Estimates for ideal, clean interfaces

rhombohedral AlF3(0001) covered by orthorhombic KO(111) by estimated r2SCAN+rVV10 => work of separation 0.52 J/m²
trigonal MgBe2N2(10-11) covered by orthorhombic IrGe(011) by estimated r2SCAN+rVV10 (remark: this method failed a lab check: work of separation) => work of separation 1.06 J/m²
R-3m Ti8C5(0001) on P63/mmc Sc2O2S(0001) by estimated r2SCAN+rVV10 (remark: this method failed a lab check: work of separation) => work of separation 3.09 J/m²
β-Ta2N(11-2-1) covered by tetragonal NbPd3(101) by estimated r2SCAN+rVV10 => work of separation 4.11 J/m²
cubic ScAl3(111) covered by B2 HoRh(111) by estimated r2SCAN+rVV10 => work of separation 3.3 J/m²
hexagonal TiB2(10-11) covered by bcc Mo(110) by estimated r2SCAN+rVV10 => work of separation 4.72 J/m²
hexagonal MoTe2(0001) covered by cubic LaRh2(110) by estimated r2SCAN+rVV10 (remark: this method failed a lab check: work of separation) => work of separation 1.32 J/m²
P63/mmc Sm(0001) on P-3m1 SrMg2As2(0001) by estimated r2SCAN+rVV10 (remark: this method failed a lab check: work of separation) => work of separation 1.29 J/m²
R-3m Sb(0001) on Fm-3m InTe(111) by estimated r2SCAN+rVV10 => work of separation 0.76 J/m²
orthorhombic AlGaN2(100) [wurtzite (11-20)] covered by cubic TiIr3(110) by estimated r2SCAN+rVV10 (remark: this method failed a lab check: work of separation) => work of separation 2.57 J/m²
α-Al(110) covered by bcc Na(100) by estimated r2SCAN+rVV10 => work of separation 1.01 J/m²
interface between Au(001) and YTaO4(−111) by estimated r2SCAN+rVV10 (remark: this method failed a lab check: a work of adhesion's change between two substrates) => work of separation 0.69 J/m²
orthorhombic Pt2Ge3(100) covered by cubic FeRh(110) by estimated r2SCAN+rVV10 => work of separation 2.9 J/m²
interface between Mo(110) and V-terminated V3Si(111) by estimated r2SCAN+rVV10 (remark: this method has passed no lab check, and failed one on pairs that react) => work of separation 4.84 J/m²
bcc Li(110) covered by orthorhombic Pt2Ge3(100) by estimated r2SCAN+rVV10 => work of separation 2.38 J/m²
R-3 MgPSe3(0001) on R-3m Ge4As2Te7(0001) by estimated r2SCAN+rVV10 => work of separation 0.23 J/m²